# Surrogate-model predictions for materials that may not exist (not first-principles results)

With ML-r2SCAN+rVV10, we obtain for a-Y2O3–Al2O3 (52 mol% Y2O3, 48 mol% Al2O3) (remark: a learned potential made the glass) a formation energy of -3.57 eV/atom. With ML-r2SCAN+rVV10, we obtain for amorphous Sb70Ga30 oxide (remark: a learned potential made the glass) a formation energy of -1.60 eV/atom. Calculations on a-Al0.66Si0.22Hf0.12O0.67N0.67 with ML-r2SCAN+rVV10 (remark: a learned potential made the glass) yield a formation energy of -2.22 eV/atom. With ML-r2SCAN+rVV10, we obtain for a-ZnO–WO3–Al2O3 (66.7 mol% ZnO, 24 mol% WO3, 9.3 mol% Al2O3) (remark: a learned potential made the glass) a formation energy of -2.09 eV/atom. With ML-r2SCAN+rVV10, we obtain for a-HfO2–SrO–La2O3 (66 mol% HfO2, 29.3 mol% SrO, 4.7 mol% La2O3) (remark: a learned potential made the glass) a formation energy of -3.64 eV/atom. With ML-r2SCAN+rVV10, we obtain for a-SnO2–ZnO–HfO2 (62 mol% SnO2, 21 mol% ZnO, 17 mol% HfO2) (remark: a learned potential made the glass) a formation energy of -2.07 eV/atom. Calculations on a-Fe8B8C84 (at.%, mass density 2.080 g cm⁻³) with ML-r2SCAN+rVV10 (remark: a learned potential made the glass) yield a formation energy of 0.53 eV/atom. Calculations on amorphous Ge3Se67Te30 with ML-r2SCAN+rVV10 (remark: a learned potential made the glass) yield a formation energy of 0.09 eV/atom. With ML-r2SCAN+rVV10, we obtain for amorphous Zn75Ga14Ge11 oxide (remark: a learned potential made the glass) a formation energy of -1.66 eV/atom. With ML-r2SCAN+rVV10, we obtain for amorphous Sn34In33Zr33 oxide (remark: a learned potential made the glass) a formation energy of -2.41 eV/atom. Calculations on a-B58C31N6Si5 (mass density 2.937 g cm⁻³) with ML-r2SCAN+rVV10 (remark: a learned potential made the glass) yield a formation energy of 0.21 eV/atom. With ML-r2SCAN+rVV10, we obtain for a-ZnO–In2O3–MgO (72.2 mol% ZnO, 11.1 mol% In2O3, 16.7 mol% MgO) (remark: a learned potential made the glass) a formation energy of -1.76 eV/atom. Calculations on a-HfO2–Ta2O5–SiO2 (59.5 mol% HfO2, 26.6 mol% Ta2O5, 13.9 mol% SiO2) with ML-r2SCAN+rVV10 (remark: a learned potential made the glass) yield a formation energy of -3.32 eV/atom. With ML-DFT (r2SCAN), we obtain for Co58Al42 metallic glass (at.%) (remark: a learned potential made the glass) a formation energy of -0.18 eV/atom. With ML-r2SCAN+rVV10, we obtain for a-In5Sb12Te83 (at.%) (remark: a learned potential made the glass) a formation energy of 0.03 eV/atom. Calculations on Co78Fe13Ti9 metallic glass (at.%) with ML-DFT (r2SCAN) (remark: a learned potential made the glass) yield a formation energy of 0.03 eV/atom. With ML-r2SCAN+rVV10, we obtain for a-In40Al31Te29 (at.%) (remark: a learned potential made the glass) a formation energy of -0.21 eV/atom. With ML-r2SCAN+rVV10, we obtain for a-Al2O3–ZrO2–HfO2–B2O3 (42.2 mol% Al2O3, 35.6 mol% ZrO2, 16.3 mol% HfO2, 5.9 mol% B2O3) (remark: a learned potential made the glass) a formation energy of -3.34 eV/atom. With ML-r2SCAN+rVV10, we obtain for a-La0.63Si0.19Hf0.18O0.67N0.67 (remark: a learned potential made the glass) a formation energy of -2.55 eV/atom. Calculations on a-Hf29Zr16Se55 (at.%) with ML-r2SCAN+rVV10 (remark: a learned potential made the glass) yield a formation energy of -1.35 eV/atom. Calculations on a-B92N8 (at.%, mass density 1.775 g cm⁻³) with ML-r2SCAN+rVV10 (remark: a learned potential made the glass) yield a formation energy of 0.18 eV/atom. With ML-r2SCAN+rVV10, we obtain for a-Zr36Ga27S37 (at.%) (remark: a learned potential made the glass) a formation energy of -1.01 eV/atom. With ML-r2SCAN+rVV10, we obtain for a-Si22Sb49S29 (at.%) (remark: a learned potential made the glass) a formation energy of -0.15 eV/atom. With ML-r2SCAN+rVV10, we obtain for a-Si23As24Te53 (at.%) (remark: a learned potential made the glass) a formation energy of 0.06 eV/atom.